Calculated results with some random noise added

α-Al2O3, O_i-O_i pair; approximate HSE06; binding energy (positive if they attract) (O_i(0) + O_i(0) → O_i–O_i(0)): 0.09 eV
ferroelectric orthorhombic HfO2, Ti_Hf substitution paired with a hafnium vacancy; approximate HSE06 (remark: the host may rearrange around Ti_Hf–v_Hf(0); Ti_Hf–v_Hf can rearrange into a lower defect; v_Hf(0) can rearrange into a lower defect; the host may rearrange around v_Hf(0); v_Hf can rearrange into a lower defect); binding energy of the complex formed via Ti_Hf(0) + v_Hf(0) → Ti_Hf–v_Hf(0): 0.51 eV
crystalline InGaZnO4, with Ga and Zn ordered in rows, Li on Zn's site next to a vacancy of In; approximate HSE06 (remark: the host may rearrange around Li_Zn–v_In(-1); Li_Zn–v_In can rearrange into a lower defect; the host may rearrange around v_In(0)); charge-conserving binding energy for Li_Zn(-1) + v_In(0) → Li_Zn–v_In(-1): 0.95 eV